Surrogate-model predictions

Compound & Theory & Remark & Ideal work of separation (W$_{sep}$) [J m⁻²] \\
\hline
monoclinic Ag$_{2}$SiS$_{3}$(001) with a tetragonal Ti$_{5}$Si$_{4}$(101) overlayer & surrogate r²SCAN+rVV10 & this method failed a lab check: work of separation & 1.75 \\
cubic ScPt$_{3}$(100) with a cubic Laves phase PrPt$_{2}$(110) overlayer & surrogate r²SCAN+rVV10 & - & 3.74 \\